Estimates for ideal, clean interfaces

Crystal, Functional, Remark, Work of separation [J m-2]
CaAg(010) (Cmcm) on HfSi₂(021) (Cmcm), surrogate r²SCAN+rVV10, -, 1.83
YCu₅(11-21) (P6/mmm) on KBrO₃(11-20) (R3m), surrogate r²SCAN+rVV10, this method failed a lab check: work of separation, 3.88
GdTaO₄(001) (P2/c) on InGa₃N₄(010) (Cm) [wurtzite (11-20)], surrogate r²SCAN+rVV10, -, 2.27
Rh(001) on zircon-structured YPO₄(100), surrogate r²SCAN+rVV10, this method failed a lab check: a work of adhesion's change between two substrates, 1
HfN(100) (Fm-3m) on BP(100) (F-43m), surrogate r²SCAN+rVV10, this method failed a lab check: work of separation, 3.03
LaCu₂(10-10) (P6/mmm) on SnTe(110) (Fm-3m), surrogate r²SCAN+rVV10, this method failed a lab check: work of separation, 1.43
MgPd(111) (Pm-3m) on Ge(110) (Fd-3m), surrogate r²SCAN+rVV10, this method failed a lab check: work of separation, 2.29
ZrRu(110) (Pm-3m) on HfRu(100) (Pm-3m), surrogate r²SCAN+rVV10, -, 4.69